Surrogate-model predictions

TaC (#225), diffusion of Ta-site vanadium via Ta vacancies, rock-salt by ML-predicted r²SCAN -> migration barrier 4.76 eV
rutile TiO2, interstitial H atom immediately neighbouring Sc occupying one Ti site by surrogate HSE06 (remark: shallow levels aren't counted) -> ε(0/-1) − E_V 3.16 eV
MoS2 (P63/mmc), migration of interstitial Ni, bulk 2H, charge +2 by surrogate r2SCAN -> migration barrier 0.95 eV
zinc-blende GaP (F-43m), nearest-neighbor pair of Ta at a Ga site and substitutional N on the P sublattice by estimated HSE06 -> defect-pair binding energy for N_P(0) + Ta_Ga(+2) → N_P–Ta_Ga(+2) -0.02 eV